Surrogate-model predictions

At the ML-estimated HSE06 level, Ag replacing a Zr atom beside Ag in place of one Hf atom in Hf0.5Zr0.5O2 in hafnia's polar orthorhombic form, with Hf and Zr in alternate (001) planes (remark: shallow levels aren't counted) shows an energy of the -2/-3 transition above the valence band top of 1.68 eV.
According to estimated HSE06, the Li_i-Mn_i pair in silicon has a binding energy (positive if they attract) (between neutral defects) of 0.49 eV.
According to ML-estimated HSE06, a complex of C in place of one Hf atom and W replacing a Hf atom in monoclinic HfO2 (remark: shallow levels aren't counted) has a transition level above valence band (+1/0) of 3.65 eV.
At the ML-predicted HSE06 level, the Si_Al-K_i complex in θ-Al2O3 shows a binding energy (positive if they attract) (Si_Al(+1) + K_i(+1) → Si_Al–K_i(+2)) of -0.41 eV.
At the estimated HSE06 level, substitutional lanthanum on the indium sublattice beside carbon at an oxygen site in cubic In2O3 (remark: shallow levels aren't counted) shows a (+6/+4) level measured from the valence band maximum of 1.45 eV.
According to ML-HSE06, the nearest-neighbour pair of one Fe atom in an interstitial position and Ga occupying one Si site in 4H-SiC has a binding energy (positive if they attract) (Fermi level at the valence band's top) of 1.11 eV.
At the ML-estimated HSE06 level, the 1NN complex of Si occupying one B site with one Cl atom in an interstitial position in h-BN shows a binding energy (attraction positive) for Si_B(-1) + Cl_i(-1) → Si_B–Cl_i(-2) of 0.42 eV.
According to estimated HSE06, the nearest-neighbour pair of As substituting for In and Hf occupying one In site in crystalline InGaZnO4, with Ga and Zn ordered in rows (remark: shallow levels aren't counted) has a transition level below conduction band (+3/+1) of 0.77 eV.
According to ML-HSE06, Ti on Ga's site next to interstitial H in wurtzite GaN (space group P63mc) has a binding energy (positive if they attract) (Ti_Ga(+1) + H_i(+1) → Ti_Ga–H_i(+2)) of -0.26 eV.
According to surrogate HSE06, Cu_Zr + V_Zr complex in the -6 charge state in ZrO2 (monoclinic) has a migration barrier of 2.23 eV.
At the ML-predicted r2SCAN level, interstitial N atoms [+1] in SnO (space group P4/nmm) (tetragonal) shows a migration energy of 1.2 eV.
According to ML-estimated HSE06, fluorine in place of one oxygen atom paired with a P_Ga substitution in monoclinic Ga2O3 (remark: shallow levels aren't counted) has a +3/+1 thermodynamic level (from VBM) of 2.97 eV.
According to ML-predicted HSE06, Na substituting for Mo in the first coordination shell of Ti at a site normally held by Mo in bulk 2H-MoS2 (remark: shallow levels aren't counted) has a -1/-2 ionization level above the VBM of 0.52 eV.
According to ML-estimated HSE06, molybdenum on the zinc site paired with rhenium at a zinc site in wurtzite ZnO (remark: shallow levels aren't counted) has a transition level for +6/+5 relative to the VBM of 0.15 eV.
According to ML-estimated HSE06, the Sb_Si-F_i pair in zinc-blende SiGe (space group F-43m) (an ordered alloy) (remark: shallow levels aren't counted) has a ε(+2/0) above the valence band maximum of 0.01 eV.